Surrogate-model predictions for materials that may not exist:

| Formula | Space group | System | Method | Heat-capacity-weighted anharmonic linewidth-to-frequency ratio in percent |
|---|---|---|---|---|
| MgInAlF6 (magnesium indium aluminum fluoride) | P312, no. 149 | T = 300 K | ML-r2SCAN | 5.44 |
| CsRb4KSb2 | P-6m2 | at 300 K | ML-r²SCAN+rVV10 | 5.89 |
| LaRbSeO | R3m, no. 160 | T = 300 K | ML-r²SCAN+rVV10 | 2.35 |
| La10Si6RhS24F10 | C2/c, no. 15 | T = 300 K | ML-r2SCAN | 2.54 |
| ordered Ba0.25Ca0.75Ge | P4_122, no. 91 | T = 300 K | ML-r2SCAN | 1.82 |
| TiMgTeO6 | P-31c, no. 163 | T = 300 K | ML-r²SCAN+U | 1.94 |
| KRb4Sb3O | I4/mcm | at 300 K | ML-r²SCAN+rVV10 | 4.96 |
| MgTa4V6CoO26 | C2/c | at 300 K | ML-r²SCAN+U | 2.63 |
| TaCu2AgTeSe3 | Cm, no. 8 | T = 300 K | ML-r2SCAN | 2.56 |
| Ti2Mn4CoBi4O18 | P4/mmm | at 300 K | ML-r²SCAN+U | 4.57 |
| RbAcPdO3 (rubidium actinium palladium oxide) | C2/m, no. 12 | T = 300 K | ML-r2SCAN | 3.74 |
| BaSr2Sn4O11 (barium strontium tin oxide) | P321, no. 150 | T = 300 K | ML-r2SCAN | 2.30 |
| AgRb2P2O8 | Fddd, no. 70 | T = 300 K | ML-r2SCAN | 4.63 |
| PrNaGeO4 | Pnma, no. 62 | T = 300 K | ML-r2SCAN | 2.45 |
| In2Cu2SiSe6 | P-1, no. 2 | T = 300 K | ML-r2SCAN | 3.88 |
| ScSbSi2O8 | I-4m2, no. 119 | T = 300 K | ML-r2SCAN | 1.00 |
| Si2B3IrC9 | Cm, no. 8 | T = 300 K | ML-r2SCAN | 0.25 |
| Zn11Cs8GeS16 | P1, no. 1 | T = 300 K | ML-r2SCAN | 4.52 |
| Sn5O6 | P21/c | at 300 K | ML-r²SCAN+rVV10 | 1.60 |
| BaMo2O12Ta2 | P2_1/c, no. 14 | T = 300 K | ML-r2SCAN | 3.61 |
| Mn3Sr2O3S2 | Pbam, no. 55 | T = 300 K | ML-r2SCAN | 4.12 |
| ZnSiSb2O8 | C2/m, no. 12 | T = 300 K | ML-r2SCAN | 1.62 |
| NaSiP2O8 | P2_1/m, no. 11 | T = 300 K | ML-r²SCAN+U | 3.11 |
| CdCu2SiSe2S2 | Fmm2, no. 42 | T = 300 K | ML-r2SCAN | 3.09 |
| Hf4Ga4Na5O16F | I-4, no. 82 | T = 300 K | ML-r2SCAN | 4.05 |
| Ag2In2TeS3 | C2 | at 300 K | ML-r2SCAN | 5.36 |
| Mo2AgCuIn5NbS14 | Pnma, no. 62 | T = 300 K | ML-r2SCAN | 3.10 |
| MgZr(AsO4)2 | I-4m2 | at 300 K | ML-r2SCAN | 2.35 |
| Cd2Sn3S8 | C2/m | at 300 K | ML-r²SCAN+rVV10 | 2.50 |
| KMnSi3SbAs4 | P4/nmm | at 300 K | ML-r²SCAN+rVV10 | 1.59 |
| Mg2FeV2O8 | Cmce | at 300 K | ML-r²SCAN+U | 1.76 |
| ordered Ca2.5Sr0.5P2 | Cm, no. 8 | T = 300 K | ML-r2SCAN | 3.33 |